Surrogate-model predictions

Co₂MnGa (100) (Fm3̄m) deposited on Ni₃Sn₄ (100) (C2/m); ML-estimated r2SCAN+rVV10; interfacial work of separation 3.56 J/m^2
F-43m CuI(110) on P-4m2 InGaAs2(112) [zincblende (110)]; ML-estimated r2SCAN+rVV10; interfacial work of separation 0.89 J/m^2
V₃Sb (111) (Pm3̄n) deposited on FeNi₃ (100) (Pm3̄m); ML-estimated r2SCAN+rVV10; interfacial work of separation 4.5 J/m^2
Ru (0001) (P6₃/mmc) deposited on Li (110) (Im3̄m); ML-estimated r2SCAN+rVV10; interfacial work of separation 2.42 J/m^2
Co₂FeSi (111) (Fm3̄m) deposited on LaMg (110) (Pm3̄m); ML-estimated r2SCAN+rVV10; interfacial work of separation 3.26 J/m^2
TaRu (110) (P4/mmm) deposited on Nb₃Se₄ (112̄0) (P6₃/m); ML-estimated r2SCAN+rVV10; interfacial work of separation 2.19 J/m^2
interface between Ce (111) and OsB₂ (210); ML-estimated r2SCAN+rVV10 (remark: this method has passed no lab check, and failed one on pairs that react); interfacial work of separation 3.81 J/m^2
BaTi₂O₅ (101̄) (C2) deposited on SrZrO₃ (001) (Pnma); ML-estimated r2SCAN+rVV10; interfacial work of separation 2.21 J/m^2
TaSi₂ (0001) (P6₄22) deposited on Ni₃S₂ (011̄2) (R32); ML-estimated r2SCAN+rVV10; interfacial work of separation 3.56 J/m^2
R-3m RbHoO2(0001) on P63/mmc MoSe2(0001); ML-estimated r2SCAN+rVV10; interfacial work of separation 0.34 J/m^2
P6/mmm YGa2(10-11) on Fd-3m ScNi2(110); ML-estimated r2SCAN+rVV10; interfacial work of separation 3.17 J/m^2
SrO (100) (Fm3̄m) deposited on MgSc₂S₄ (100) (Fd3̄m); ML-estimated r2SCAN+rVV10; interfacial work of separation 0.81 J/m^2
Fm-3m CoSi2(110) on R-3c InF3(01-12); ML-estimated r2SCAN+rVV10 (remark: this method failed a lab check: work of separation); interfacial work of separation 1.03 J/m^2
Ti₂O₃ (0001) (R3̄c) deposited on CuInS₂ (101) (I4̄2d); ML-estimated r2SCAN+rVV10 (remark: this method failed a lab check: work of separation); interfacial work of separation 1.8 J/m^2
P63mc CdSe(10-10) on Pnma AlO2H(100); ML-estimated r2SCAN+rVV10; interfacial work of separation 0.32 J/m^2
DyH₂ (111) (Fm3̄m) deposited on ZrO₂ (110) (P2₁/c); ML-estimated r2SCAN+rVV10 (remark: this method failed a lab check: work of separation); interfacial work of separation 1.5 J/m^2
Ta₃Al₂C (100) (P4₁32) deposited on HfZrO₄ (001) (P1̄) [baddeleyite (001)]; ML-estimated r2SCAN+rVV10 (remark: this method failed a lab check: work of separation); interfacial work of separation 2.49 J/m^2
interface between TiN (001) and KMgF₃ (110); ML-estimated r2SCAN+rVV10 (remark: this method failed a lab check: a work of adhesion's change between two substrates); interfacial work of separation 0.69 J/m^2
interface between Ag (001) and MoC (101̄1); ML-estimated r2SCAN+rVV10 (remark: this method has passed no lab check, and failed one on pairs that react); interfacial work of separation 2.35 J/m^2
LuPd (110) (Pm3̄m) deposited on Ti (0001) (P6₃/mmc); ML-estimated r2SCAN+rVV10; interfacial work of separation 3.18 J/m^2
PtCoO₂ (011̄2) (R3̄m) deposited on NbAs (101) (I4₁md); ML-estimated r2SCAN+rVV10; interfacial work of separation 2.66 J/m^2
Pm-3m HoHg(110) on C2/c Ba2ZnO3(001); ML-estimated r2SCAN+rVV10 (remark: this method failed a lab check: work of separation); interfacial work of separation 1.66 J/m^2
TiW (100) (Fd3̄m) [bcc (100)] deposited on YAg (111) (Pm3̄m); ML-estimated r2SCAN+rVV10; interfacial work of separation 2.65 J/m^2
Ba₃P₄ (010) (Fdd2) deposited on ZrO₂ (111) (Fm3̄m); ML-estimated r2SCAN+rVV10; interfacial work of separation 0.73 J/m^2
interface between Sr (001) and RhSi (110); ML-estimated r2SCAN+rVV10 (remark: this method has passed no lab check, and failed one on pairs that react); interfacial work of separation 2.03 J/m^2
ZrSi₂ (010) (Cmcm) deposited on Pt₆Si₅ (001) (P2₁/m); ML-estimated r2SCAN+rVV10; interfacial work of separation 3.49 J/m^2
NbPd₃ (101) (I4/mmm) deposited on ScNiBi (100) (F4̄3m); ML-estimated r2SCAN+rVV10 (remark: this method failed a lab check: work of separation); interfacial work of separation 3.12 J/m^2
Pt (100) (Fm3̄m) deposited on Cu₂HgSiTe₄ (103) (I4̄2m); ML-estimated r2SCAN+rVV10 (remark: this method failed a lab check: work of separation); interfacial work of separation 2.79 J/m^2
ZnTe (110) (F4̄3m) deposited on ScNiBi (100) (F4̄3m); ML-estimated r2SCAN+rVV10; interfacial work of separation 0.91 J/m^2
PrB₆ (111) (Pm3̄m) deposited on ZrTe₃ (001) (P2₁/m); ML-estimated r2SCAN+rVV10; interfacial work of separation 0.54 J/m^2
Fm-3m ScAs(100) on Fd-3m PrPt2(111); ML-estimated r2SCAN+rVV10; interfacial work of separation 2.13 J/m^2
YGe (010) (Cmcm) deposited on PrMg (100) (Pm3̄m); ML-estimated r2SCAN+rVV10; interfacial work of separation 1.79 J/m^2